Surrogate-model predictions

wurtzite ZnO, first-neighbour pair formed by the Ta_Zn substitutional defect and one Cd atom in place of a host Zn atom by surrogate HSE06 (remark: shallow levels aren't counted) -> +2/+1 level relative to the VBM 2.2 eV
polar orthorhombic HfO2, one Ag atom in place of a host Hf atom with N at a site normally held by O as its nearest neighbour by surrogate HSE06 (remark: shallow levels aren't counted) -> ε(-3/-4) above the valence band maximum 2.76 eV
α-Al2O3, substitutional Ge on the Al sublattice paired with Mo substituting for Al by ML-predicted HSE06 (remark: shallow levels aren't counted) -> transition level above valence band (+1/-1) 5.43 eV
4H-SiC, Mg on Si's site next to interstitial N by estimated HSE06 (remark: shallow levels aren't counted) -> -1/-2 level relative to the VBM 2.43 eV
C (Fd-3m), F_C-Sn_C pair by ML-estimated HSE06 (remark: shallow levels aren't counted) -> energy of the 0/-1 transition above the valence band top 2.96 eV
HfZrO4 (Pc), substitutional Mg on the Zr site next to the O interstitial, an ordered alloy by surrogate HSE06 (remark: shallow levels aren't counted) -> ε(0/-2) referenced to the valence band edge 1.64 eV
hexagonal La2O3 (P-3m1), F_O substitution paired with Zr in place of one La atom by ML-predicted HSE06 (remark: shallow levels aren't counted) -> transition level above valence band (0/-2) 5.03 eV